1. Pnnm FeSe2(001) on Fm-3m K2S(110): ML-r2SCAN+rVV10 (remark: this method failed a lab check) work of separation 0.7 J/m²
2. hexagonal AlB2(10-11) on monoclinic La2Si2O7(011): ML-r2SCAN+rVV10 (remark: this method failed a lab check) work of separation 0.8 J/m²